Estimates, from a fitted model

# ML-estimated fundamental gap [electronvolts]; ML-estimated formation enthalpy [eV atom⁻¹]
BaPd3Se7 | 0.96 -0.63
Nd₄AlSbO₉ | 3.93 -3.30
Cu₂Zn₀.₈Cd₀.₂SnS₄ | 1.47 -0.58
Ti6Cu12P4Se15 | 0.72 -0.67
Li₂AgP (lithium silver phosphide) | 1.32 -0.55
Dy₂ZnGa₂S₇ (dysprosium zinc gallium sulfide) | 2.94 -1.53
BaSnN₁.₇Nb₀.₃ (No. 225) | 1.25 -0.73
neodymium diselenide | 1.00 -1.82
AgGa₀.₉In₀.₁Se₂ (silver gallium indium selenide) | 1.72 -0.51
AgGa₀.₇₅Al₀.₂₅Se₂ (silver gallium aluminum selenide) | 1.98 -0.57
P₀.₈Si₀.₂ | 1.12 -0.17
AgHgAsS₂.₉₆Se₀.₀₄ | 1.90 -0.19
SrH₂C₆SO₄ | 3.41 -0.83
Mg₀.₉₈ScCd₀.₀₂GaS₄ | 2.84 -1.58
K₀.₉₆Na₀.₀₄ZnCO₃F | 6.23 -2.08
Pb₀.₁Cd₀.₉Br₂ (lead cadmium bromide) | 3.98 -1.05
Zn0.16Mn2.84O4 | 2.26 -2.03
Ba₆Tl₄Bi₃Ru₃O₂₁ | 1.16 -1.81
Ti₀.₄₅Sn₀.₅₅O₂ (titanium tin oxide) | 3.46 -2.54
La₃InCuSe₇ (lanthanum indium copper selenide) | 1.82 -1.64
In₁.₉₇Sn₀.₀₃O₃ (indium tin oxide) (No. 206) | 3.33 -1.91
Tl₂SnSb₂O₆ | 2.67 -1.37
K₀.₉₃Na₀.₀₇MgF₃ (potassium sodium magnesium fluoride) | 11.20 -3.61
BaCoSeF | 1.32 -2.15